Surrogate-model predictions

compound	functional	remark	work of separation [J/m²]
TbMg(100) deposited on YIr₂(100)	ML-estimated r²SCAN+rVV10	-	3.93
R32 Ni3S2(10-11) on Cmcm VB(010)	ML-estimated r²SCAN+rVV10	-	3.47
LaPb₃(100) deposited on CaHCl(001)	ML-estimated r²SCAN+rVV10	this method failed a lab check: work of separation	0.25
Ti₂O₃(112̄0) deposited on Sr(101̄0)	ML-estimated r²SCAN+rVV10	-	1.37
Ta₂B(211) deposited on MgO(100)	ML-estimated r²SCAN+rVV10	this method failed a lab check: work of separation	0.93
Cmmm Ta5B6(010) on P21/c Ag2SiS3(001)	ML-estimated r²SCAN+rVV10	this method failed a lab check: work of separation	1.38
P63/m Nb3Te4(10-10) on P42/mnm IrO2(100)	ML-estimated r²SCAN+rVV10	-	2.21
P6/mmm ThIr5(0001) on P-3m1 Pr2O2Se(0001)	ML-estimated r²SCAN+rVV10	this method failed a lab check: work of separation	2.05
YH₂(111) deposited on Ti₂AlC(0001)	ML-estimated r²SCAN+rVV10	-	2.33
YIr₂(111) deposited on ThTe(111)	ML-estimated r²SCAN+rVV10	-	4.61
ThRh₃(100) deposited on VRh₃(100)	ML-estimated r²SCAN+rVV10	-	5.58
Ta₄N₅(001) deposited on hexagonal CdS(112̄0)	ML-estimated r²SCAN+rVV10	this method failed a lab check: work of separation	1.21
Ti₂AlC(0001) deposited on MgAg(111)	ML-estimated r²SCAN+rVV10	-	2.91
Nb₃Si₂(110) deposited on Ti₅Al₂C₃(0001)	ML-estimated r²SCAN+rVV10	-	4.13
Os(0001) deposited on Nb(111)	ML-estimated r²SCAN+rVV10	-	4.8
SrO(100) deposited on Ag₂O₃(010)	ML-estimated r²SCAN+rVV10	-	1.91
P-6m2 WC(11-20) on Cmcm Ta3N5(001)	ML-estimated r²SCAN+rVV10	this method failed a lab check: work of separation	3.76
P21/c Co2Al9(101) on C2/m HgCdO2(100)	ML-estimated r²SCAN+rVV10	this method failed a lab check: work of separation	2.48
P-3m1 PtTe2(0001) on Fm-3m PbF2(111)	ML-estimated r²SCAN+rVV10	this method failed a lab check: work of separation	0.4
MoC(112̄0) deposited on YCuS₂(100)	ML-estimated r²SCAN+rVV10	this method failed a lab check: work of separation	1.56
I41md TaAs(001) on Pm-3m TmIn3(100)	ML-estimated r²SCAN+rVV10	-	3.02
MgSe(100) deposited on RbYS₂(112̄0)	ML-estimated r²SCAN+rVV10	-	0.61
V(110)/Ca-terminated CaTiO₃(010)	ML-estimated r²SCAN+rVV10	this method failed a lab check: a work of adhesion's change between two substrates	1.7
P4132 Nb3Al2C(100) on P213 PdGa(100)	ML-estimated r²SCAN+rVV10	-	3.32
P21/m ZrTe3(001) on Pm-3m SrTl(111)	ML-estimated r²SCAN+rVV10	-	1.15
YGa₂(0001) deposited on Cu(100)	ML-estimated r²SCAN+rVV10	-	2.53
Zn(101̄0) deposited on wurtzite CuI(101̄0)	ML-estimated r²SCAN+rVV10	this method failed a lab check: work of separation	0.59
Fe(110)/VC(110)	ML-estimated r²SCAN+rVV10	this method has passed no lab check, and failed one on pairs that react	5.06
Ru(0001) deposited on Cu(110)	ML-estimated r²SCAN+rVV10	-	3.64
CuTe(001) deposited on KMgF₃(100)	ML-estimated r²SCAN+rVV10	this method failed a lab check: work of separation	0.22
CuAu₃(110) deposited on WS₂(0001)	ML-estimated r²SCAN+rVV10	this method failed a lab check: work of separation	0.87
V₂GaC(0001) deposited on ScB₁₂(111)	ML-estimated r²SCAN+rVV10	-	7.8